Machine-learning estimates, not calculations

P6/mmm SrPd5(10-10) on P42/mnm RuO2(100) by ML-estimated r2SCAN+rVV10 => work of separation 2.36 J/m²
hexagonal Ti(10-11) on hcp Os(10-11) by ML-estimated r2SCAN+rVV10 => work of separation 6.64 J/m²
cubic NdSe(100) on cubic ScN(100) by ML-estimated r2SCAN+rVV10 (remark: this method failed a lab check: work of separation) => work of separation 0.85 J/m²
kesterite Cu2ZnSnS4(001) on Ruddlesden-Popper Ca3Ti2O7(100) by ML-estimated r2SCAN+rVV10 => work of separation 1.17 J/m²
Fm-3m DyH2(110) on P4/nmm TaMoN(001) by ML-estimated r2SCAN+rVV10 => work of separation 1.69 J/m²
cubic ScAl3(111) on hexagonal Ru(10-11) by ML-estimated r2SCAN+rVV10 => work of separation 4.75 J/m²
cubic MgPd(100) on cubic YZn(100) by ML-estimated r2SCAN+rVV10 => work of separation 3.61 J/m²
Pm-3m ZrRu(110) on P6/mmm HfB2(10-11) by ML-estimated r2SCAN+rVV10 => work of separation 4.48 J/m²
fcc Co(100) on ferroelectric orthorhombic HfO2(110) by ML-estimated r2SCAN+rVV10 (remark: this method failed a lab check: work of separation) => work of separation 1.87 J/m²
NiAl(110) on LaInO3(001) by ML-estimated r2SCAN+rVV10 (remark: this method failed a lab check: a work of adhesion's change between two substrates) => work of separation 2.01 J/m²
CsCl-type ThTe(100) on cubic Ir(100) by ML-estimated r2SCAN+rVV10 => work of separation 6.24 J/m²
Cu(001) on ZrSi(111) by ML-estimated r2SCAN+rVV10 (remark: this method has passed no lab check, and failed one on pairs that react) => work of separation 2.87 J/m²
cubic GaAs(100) on tetragonal K2HgO2(001) by ML-estimated r2SCAN+rVV10 => work of separation 0.64 J/m²
B2 TiRe(110) on orthorhombic Rh2S3(010) by ML-estimated r2SCAN+rVV10 (remark: this method failed a lab check: work of separation) => work of separation 4.05 J/m²
Pbca PdSe2(001) on Pa-3 RuSe2(100) by ML-estimated r2SCAN+rVV10 => work of separation 0.85 J/m²
L12 CuAu3(111) on rhombohedral MgB9N(0001) by ML-estimated r2SCAN+rVV10 (remark: this method failed a lab check: work of separation) => work of separation 2.54 J/m²
cubic FeNi3(111) on WC-type MoP(0001) by ML-estimated r2SCAN+rVV10 => work of separation 4.94 J/m²
orthorhombic RuB2(110) on cubic Co2MnGa(110) by ML-estimated r2SCAN+rVV10 => work of separation 4.39 J/m²
hexagonal TiSe(10-10) on cubic SiC2N4(100) by ML-estimated r2SCAN+rVV10 (remark: this method failed a lab check: work of separation) => work of separation 1.55 J/m²
orthorhombic NiSi(001) on rock-salt HgPo(100) by ML-estimated r2SCAN+rVV10 => work of separation 1.66 J/m²
rhombohedral NaErS2(0001) on tetragonal AgLaOS(001) by ML-estimated r2SCAN+rVV10 => work of separation 1.16 J/m²
cubic LaPd3(111) on cubic Ir(111) by ML-estimated r2SCAN+rVV10 => work of separation 3.47 J/m²
C2/m Ni3Sn4(100) on Fm-3m PrN(100) by ML-estimated r2SCAN+rVV10 (remark: this method failed a lab check: work of separation) => work of separation 2.08 J/m²
CsCl-type YbIn(100) on tetragonal Cr5B3(112) by ML-estimated r2SCAN+rVV10 => work of separation 2.9 J/m²
Fm-3m BaS(100) on P-421m BaS3(001) by ML-estimated r2SCAN+rVV10 => work of separation 0.31 J/m²
Fm-3m Ir2P(100) on Pnnm CrB4(101) by ML-estimated r2SCAN+rVV10 => work of separation 4.93 J/m²
La(001) on B-terminated Mo2B(001) by ML-estimated r2SCAN+rVV10 (remark: this method has passed no lab check, and failed one on pairs that react) => work of separation 2.94 J/m²
tetragonal CuAlSe2(103) on cubic NaCl(110) by ML-estimated r2SCAN+rVV10 => work of separation 0.37 J/m²
cubic Fe(110) on cubic ZnSe2(110) by ML-estimated r2SCAN+rVV10 (remark: this method failed a lab check: work of separation) => work of separation 2.28 J/m²
Co(0001) on TiB(101) by ML-estimated r2SCAN+rVV10 (remark: this method has passed no lab check, and failed one on pairs that react) => work of separation 3.85 J/m²
tetragonal MoSi2(001) on cubic ScSe(100) by ML-estimated r2SCAN+rVV10 => work of separation 1.86 J/m²
cubic NbN(100) on L21 Co2FeAl(110) by ML-estimated r2SCAN+rVV10 => work of separation 2.63 J/m²